Estimates for ideal, clean interfaces

When LaS(100) [Fm-3m]/Ti5Si4(001) [P41212] is calculated with ML-r²SCAN+rVV10, the ideal work of separation is 1.7 J m-2. We ran ML-r²SCAN+rVV10 on BaSnO3(110) [Pm-3m]/CsCl(110) [Pm-3m] and found that its ideal work of separation is 0.8 J m-2. When LuS(100) [Fm-3m]/TiAl3(101) [I4/mmm] is calculated with ML-r²SCAN+rVV10, the ideal work of separation is 1.6 J m-2. When ThTe(100) [Pm-3m]/CdSnP2(100) [I-42d] is calculated with ML-r²SCAN+rVV10 (remark: this method failed a lab check: work of separation), the ideal work of separation is 2.8 J m-2. When Tc(10-10) [P63/mmc]/ThO2(110) [Fm-3m] is calculated with ML-r²SCAN+rVV10 (remark: this method failed a lab check: work of separation), the ideal work of separation is 1.3 J m-2. When LiZnP(110) [F-43m]/P(010) [Cmce] is calculated with ML-r²SCAN+rVV10, the ideal work of separation is 0.4 J m-2. When Pt2Si3(0001) [P63/mmc]/TaS2(0001) [P63/mmc] is calculated with ML-r²SCAN+rVV10, the ideal work of separation is 1.3 J m-2. When Nb3Pt(111) [Pm-3n]/Sc3InN(111) [Pm-3m] is calculated with ML-r²SCAN+rVV10, the ideal work of separation is 3.3 J m-2.